In2O3(0001) (corundum type)/Sn(100) interface | ML-r²SCAN+rVV10 (remark: this method failed a lab check) | interfacial work of separation: 1.02 J/m^2
tetragonal HfAsS in P4/nmm | ML-DFT-r2SCAN | room-temperature resistivity: 28.2 micro-ohm cm
Si1−xGex (x = 0.65625)/GaAs1−xPx (x = 0.5625) heterojunction, strained to Si0.25Ge0.75 (110) | ML-HSE06 with spin–orbit coupling (remark: this method failed a lab check) | conduction-band offset (GaAs0.4375P0.5625 minus Si0.34375Ge0.65625): 0.29 eV
orthorhombic Ba9Sr3Ga4As12 in Cmce | ML-DFT-r2SCAN | average lattice thermal conductivity κ_L at 300 K without isotope scattering (Boltzmann transport equation, r2SCAN): 0.89 W/mK
tetragonal Fr6Te2S in I4/mmm | ML-r²SCAN+rVV10 | m_e*: 0.28 m_e
MgS0.125Se0.5625Te0.3125/In0.125Ga0.875As0.3125Sb0.6875 heterojunction, strained to InP (001) | ML-HSE06 with spin–orbit coupling (remark: this method failed a lab check) | valence-band offset (MgS0.125Se0.5625Te0.3125 minus In0.125Ga0.875As0.3125Sb0.6875): -1.69 eV
triclinic Dy5Sc2In3N10 in P-1, (103) surface plane, from the bulk band edges | ML-DFT-r2SCAN (remark: 4f levels left out) | VBM depth below vacuum: 3.80 eV
triclinic Cd15H18N4 in P-1 | ML-r²SCAN+rVV10 | m_e*: 0.253 m_e
tetragonal Sr4TeSeO2 in P4/nmm, N incorporated on the Se sublattice (N_{Se}) | ML-DFT-HSE06 (remark: further charges may be stable) | acceptor level (0/−1) above E_v: 1.56 eV
ZrRh2Ga2 in Pmmn | ML-DFT-r2SCAN | modulus of rigidity (G): 45.0 GPa
triclinic Rb4Mn4SbAs7O28 in P-1 | ML-r²SCAN+U+rVV10 | bulk modulus K: 52 GPa
ZnS1−xSex (x = 0.875)/InxGa1−xP (x = 0.5) heterojunction, strained to GaAs (001) | ML-HSE06 with spin–orbit coupling (remark: this method failed a lab check) | conduction-band offset (In0.5Ga0.5P minus ZnS0.125Se0.875): 0.01 eV